About these data: all values are estimated by a machine-learned model of the named method and are neither calculated nor measured. Some random noise has been added.

At the ML-HSE06 level, the defect-pair binding energy (all species neutral, positive for attraction) for an empty F lattice site directly beside a single C interstitial in CaF2 is 4.38 eV.
For the binding energy (energy released when two neutral defects form a neutral pair) of the defect formed when the Ga vacancy captures Sc at an interstitial site in GaP, ML-HSE06 yields 5.3 eV.
For a system consisting of Y at a site normally held by Al directly beside a single Br atom replacing O in Al2O3 (C2/m), the ML-HSE06 binding energy (separated minus paired, all defects neutral) is about 0.6 eV.
The ML-HSE06 functional places the defect binding energy (pair and separate parts all uncharged, positive means bound) for a complex of the W_i defect and Hf on the In sublattice at nearest-neighbour separation in InP at 0.8 eV.
Based on ML-HSE06, the binding energy (neutral pair relative to its separate neutral parts, positive if bound) for the nearest-neighbour pair of Sn occupying one Ga site and the Mn interstitial in GaN (P63mc) is estimated at 0.47 eV.
Note on substitutional F on the Se site and one Si atom in place of a host Zn atom on neighbouring sites in zinc-blende ZnSe (remark: all defects neutral): pairwise binding energy with ML-HSE06 is 1.36 eV.
[ML-HSE06] The neutral-pair binding energy for vanadium on the Y sublattice paired with the Au interstitial at nearest-neighbour distance in Y2O3 (Ia-3) is 4.41 eV.
Evaluating the pair binding energy for a pair of adjacent defects in wurtzite ZnO comprising a single vanadium atom replacing Zn and an interstitial S atom (remark: all defects neutral) with ML-HSE06 gives 3.3 eV.
Evaluating the pairwise binding energy for the 1NN complex of the V_Ca defect with a single Li atom replacing Ca in CaF2 (remark: all defects neutral) with ML-HSE06 gives 0.4 eV.
ML-HSE06 pairing energy (isolated neutral defects minus neutral pair, positive if bound) for a single F atom replacing Te paired with Be occupying one Zn site at nearest-neighbour distance in ZnTe: 0.4 eV.
